Estimated by a model fitted to DFT

Formula, System, Theory, Remark, Result
GaN, indium–copper defect pair (In_Ga–Cu_Ga), ML-HSE, -, binding energy for Fermi energy at the conduction band edge (positive if bound) -0.01 eV
AlN, tellurium–scandium defect pair (Te_N–Sc_Al), surrogate HSE, shallow levels aren't counted, (2+/3+) thermodynamic transition level above the valence band edge 0.41 eV